Estimated by a model fitted to DFT

tetragonal CoPt(101) on hexagonal Nb2GaC(0001); ML-predicted r2SCAN+rVV10; ideal work of separation 5.2 J/m²
tetragonal NbAs(001) on hexagonal Re(10-11); ML-predicted r2SCAN+rVV10; ideal work of separation 5.11 J/m²
P63/mmc NiAs(10-10) on P-3m1 PtSe2(0001); ML-predicted r2SCAN+rVV10; ideal work of separation 0.39 J/m²
film of Bi(0001) on CuAl2-structured Ta2Si(112); ML-predicted r2SCAN+rVV10 (remark: this method has passed no lab check, and failed one on pairs that react); ideal work of separation 1.34 J/m²
rhombohedral Ni3S2(10-11) on marcasite-type CuSe2(101); ML-predicted r2SCAN+rVV10; ideal work of separation 0.9 J/m²
cubic HoTe(100) on fcc Cu(110); ML-predicted r2SCAN+rVV10; ideal work of separation 1.78 J/m²
P63/mmc Ti2AlN(0001) on P63/mmc BN(0001); ML-predicted r2SCAN+rVV10 (remark: this method failed a lab check: work of separation); ideal work of separation 0.9 J/m²
trigonal CaMg2N2(10-11) on tetragonal K2PdCl4(001); ML-predicted r2SCAN+rVV10; ideal work of separation 0.58 J/m²
P63/mmc Nb2GaC(10-10) on Fm-3m CoSi2(110); ML-predicted r2SCAN+rVV10; ideal work of separation 2.34 J/m²
4H SiC(0001)B on orthorhombic AlGaN2(010) [wurtzite (10-10)]; ML-predicted r2SCAN+rVV10; ideal work of separation 3.24 J/m²
Fd-3m PrPt2(110) on R-3c Ti2O3(01-12); ML-predicted r2SCAN+rVV10; ideal work of separation 2.18 J/m²
B2 ErMg(110) on cubic NaCl(100); ML-predicted r2SCAN+rVV10 (remark: this method failed a lab check: work of separation); ideal work of separation 0.36 J/m²